ZrSeS (P-6m2), S and Se on each other's sites, charge: 0 by ML-r²SCAN+rVV10 => defect formation energy E<sub>form</sub> of a closely spaced antisite pair -0.11 eV
Si<sub>0.8125</sub>Ge<sub>0.125</sub>Sn<sub>0.0625</sub>/Si<sub>0.34375</sub>Ge<sub>0.65625</sub> heterojunction, pseudomorphic on Si<sub>0.875</sub>Ge<sub>0.125</sub>(001) by ML-HSE06 with spin–orbit coupling (remark: this method failed a lab check) => CBO (Si<sub>0.34375</sub>Ge<sub>0.65625</sub> relative to Si<sub>0.8125</sub>Ge<sub>0.125</sub>Sn<sub>0.0625</sub>) 0.22 eV
sodium orthotantalate (I-43m) by ML-DD-RSH-CAM with spin-orbit coupling => estimated energy gap 8.17 eV
In<sub>0.9375</sub>Ga<sub>0.0625</sub>P<sub>0.5</sub>Sb<sub>0.5</sub>/In<sub>0.8125</sub>Al<sub>0.1875</sub>As<sub>0.6875</sub>Sb<sub>0.3125</sub> heterojunction, pseudomorphic on GaSb(001) by ML-HSE06 with spin–orbit coupling (remark: this method failed a lab check) => VBO (In<sub>0.9375</sub>Ga<sub>0.0625</sub>P<sub>0.5</sub>Sb<sub>0.5</sub> relative to In<sub>0.8125</sub>Al<sub>0.1875</sub>As<sub>0.6875</sub>Sb<sub>0.3125</sub>) 0.06 eV
AuZnMg<sub>2</sub> (Fm-3m) by ML-r2SCAN => estimated energy gap 0.00 eV
Mg<sub>2</sub>P<sub>2</sub>Se<sub>6</sub> (R-3), As<sub>Se</sub>, optimal growth conditions for forming the defect by ML-r²SCAN+rVV10 with HSE06 band edges (remark: further charges may be stable) => midgap formation energy 1.23 eV
ZrRhPdCu (Pmmm), (113) surface by ML-r2SCAN => vacuum work function 4.45 eV
NpTlIn3TeCl7 (P1) by ML-HSE06 => estimated energy gap 2.15 eV